At the ML-DFT (r2SCAN) level, ZnCu3Ca4 in P63mc shows a lowest bulk plasmon energy of 9 eV.